Surrogate-model predictions

P-3m1 PtSe2(0001) on Cmmm Nb5B6(010) by ML-estimated r2SCAN+rVV10 => work of interfacial separation 2.4 J m-2
Fm-3m Ac(111) on P4/mbm RbAlF4(001) by ML-estimated r2SCAN+rVV10 (remark: this method failed a lab check: work of separation) => work of interfacial separation 0.1 J m-2